Y₅Mg₅Cr₂Cu₃ [Immm, no. 71] was studied in ML-r2SCAN, where its mean interband ε2 from 800 to 2500 nm equals 43. Within ML-r²SCAN+rVV10, Sr₂AgO₂F [R3̄m, no. 166] is found to have an electron mass (along c) of 1.1 m_e.